Surrogate-model predictions

hafnon (HfSiO4), complex formed by silicon-site barium and hafnium-site manganese by ML-hybrid DFT (HSE06) → E_b (energy cost of separating the pair) for (Ba_{Si}–Mn_{Hf})^{+1} from Ba_{Si}^{0} + Mn_{Hf}^{+1} 1.41 eV
β-Si3N4 (P63/m), Li on Si's site next to Si on N's site by ML-predicted hybrid DFT (HSE06) → E_b (energy cost of separating the pair) for (Li_{Si}–Si_{N})^{+2} from Li_{Si}^{0} + Si_{N}^{+2} 8.11 eV
zinc blende CdTe (F-43m, no. 216), Co_{i} migration, singly positive by ML-predicted DFT (r2SCAN) → migration barrier 0.43 eV
CuAu-I ordered InGaAs2 (P-4m2), Be on Ga's site next to Sr on Ga's site, an ordered alloy by estimated hybrid DFT (HSE06) (remark: shallow levels aren't counted) → E(-1/-2) - E_VBM 0.41 eV
alpha-quartz SiO2, complex formed by silicon-site arsenic and silicon-site boron by ML-estimated hybrid DFT (HSE06) → E_b (energy cost of separating the pair) for (As_{Si}–B_{Si})^{-2} from As_{Si}^{-1} + B_{Si}^{-1} -0.58 eV
zinc-blende InP (F-43m), I on P's site next to P on In's site by estimated hybrid DFT (HSE06) → E_b (energy cost of separating the pair) for (I_{P}–P_{In})^{0} from I_{P}^{0} + P_{In}^{0} 1.18 eV
cassiterite (SnO2), complex formed by oxygen-site nitrogen and cobalt at an interstitial site by ML-predicted hybrid DFT (HSE06) → E_b (energy cost of separating the pair) for Fermi level at the valence band maximum -2.77 eV
wurtzite AlN (P63mc), Hf on Al's site next to Mn on Al's site by surrogate hybrid DFT (HSE06) (remark: shallow levels aren't counted) → E(+3/+2) - E_VBM 0 eV
wurtzite GaN (P63mc), interstitial C next to interstitial N by ML-hybrid DFT (HSE06) → E_b (energy cost of separating the pair) for (C_{i}–N_{i})^{+3} from C_{i}^{+2} + N_{i}^{+1} 0.6 eV
fluorite-type CaF2 (Fm-3m, no. 225), S_{i} migration, doubly negative by ML-estimated hybrid DFT (HSE06) → migration barrier 1.14 eV
HfO2 (Pca2_1, no. 29), complex formed by hafnium-site lanthanum and the hafnium vacancy by surrogate hybrid DFT (HSE06) → E_b (energy cost of separating the pair) for (La_{Hf}–V_{Hf})^{0} from La_{Hf}^{0} + V_{Hf}^{0} 1.28 eV
zinc blende Si0.5Ge0.5 (F-43m, no. 216), complex formed by germanium-site boron and germanium-site beryllium, modeled as an ordered alloy by ML-estimated hybrid DFT (HSE06) → E_b (energy cost of separating the pair) for (B_{Ge}–Be_{Ge})^{-3} from B_{Ge}^{-1} + Be_{Ge}^{-2} -0.7 eV
cubic Sc2O3 (Ia-3), Se on O's site next to Zr on Sc's site by surrogate hybrid DFT (HSE06) → E_b (energy cost of separating the pair) for Fermi level at the conduction band minimum 0.6 eV
InGaZnO4 (P2/m), Ti on Ga's site next to interstitial F, an ordered alloy by ML-hybrid DFT (HSE06) (remark: shallow levels aren't counted) → E_CBM - E(+2/+1) 2.93 eV
ordered Hf0.5Zr0.5O2 (Pc, no. 7), complex formed by hafnium-site tantalum and hafnium-site tantalum, modeled as an ordered alloy by ML-predicted hybrid DFT (HSE06) → E_b (energy cost of separating the pair) for (Ta_{Hf}–Ta_{Hf})^{-1} from Ta_{Hf}^{-1} + Ta_{Hf}^{0} 0.28 eV
diamond-cubic C (Fd-3m, no. 227), carbon-vacancy-assisted migration of carbon-site gallium, singly negative by ML-DFT (r2SCAN) → migration barrier 8.97 eV